Learned estimates of DFT results for materials that may not exist (not simulated directly):

Calculations on the W (100)/monolayer arsenene junction with ML-r²SCAN+rVV10 yield an unrelaxed work of adhesion of 5.23 J/m².
With ML-r²SCAN+rVV10 with HSE06 band edges, we obtain for Sb(0001) on YAlO3(100) (orthorhombic perovskite structure) an n-type barrier height of 3.80 eV.
Calculations on ordered Cs$_{0.5}$Rb$_{0.5}$CdHfTaO$_{6}$ (space group Pmma, #51) with ML-r2SCAN yield a modulus of rigidity of 52 GPa.
Calculations on Si$_{26.2}$Zn$_{10.7}$O$_{63.1}$ glass with ML-HSE06 (remark: a learned potential made the glass) yield a predicted energy gap including band tails of 5.07 eV.
Calculations on amorphous SiO2/HfO2 with an oxide layer of 75% Rb and 25% Sn with ML-r2SCAN (remark: a learned potential made the glass; this method failed a lab check; the HfO2 is largely crystalline) yield a V$_{t}$ shift of -1.622 V.
With ML-r²SCAN+rVV10 with HSE06 band edges, we obtain for tetragonal Bi$_{2}$O$_{2}$Se (103) grown on trigonal SrSb$_{2}$O$_{6}$ (10$\bar{1}$1), fit 2 a band offset VBM(Bi$_{2}$O$_{2}$Se) − VBM(SrSb$_{2}$O$_{6}$) of 2.75 eV.
With ML-r2SCAN, we obtain for non-crystalline nickel-tantalum-boron (80 at.% Ni, 6 at.% Ta and 14 at.% B) (remark: a learned potential made the glass; the modulus is about 15% above a fully relaxed glass's) a Young's modulus E of 134 GPa.
With ML-r²SCAN+rVV10, we obtain for MnIrO4 (space group Pnc2) an incompressibility of 248 GPa.
Calculations on the (001) surface of ScGa (space group I41/a) with ML-r2SCAN yield a WF of 3.70 eV.
With ML-HSE06, we obtain for YSiHBrF$_{3}$ (space group Cmcm, #63) a predicted band gap of 3.43 eV.
With ML-r²SCAN+rVV10, we obtain for tetragonal BaS$_{3}$ (101) with an orthorhombic CaNb$_{2}$O$_{4}$ (010) overlayer (remark: this method failed a lab check) an ideal work of separation (W$_{sep}$) of 1.36 J/m².
With ML-r²SCAN+rVV10 with HSE06 band edges, we obtain for cubic ThN (111) on perovskite GdGaO$_{3}$ (001) (remark: this method failed a lab check; 4f levels left out) an n-type barrier height of 1.82 eV.
With ML-r²SCAN+rVV10, we obtain for IrHgAu$_{2}$ intermetallic (space group P6/mmm, #191) an incompressibility of 159 GPa.
Calculations on NaSr$_{2}$NpO$_{6}$ (sodium strontium neptunium oxide) (space group P2$_{1}$/c, #14) with ML-PBEsol+U (remark: without LO-TO splitting) yield an ω$_{max}$(Γ) of 713 cm^-1.
With ML-r²SCAN+rVV10 with HSE06 band edges, we obtain for cubic KMgF$_{3}$ (110) grown on tetragonal ZrO$_{2}$ (100), fit 2 a band offset VBM(KMgF$_{3}$) − VBM(ZrO$_{2}$) of -3.11 eV.
With ML-DD-RSH-CAM, we obtain for a Cl substitutional on O in Ba$_{2}$TiSi$_{2}$O$_{8}$ (space group P4bm, #100) (remark: further charges may be stable) an acceptor level (-/0) above E$_{v}$ of 6.76 eV.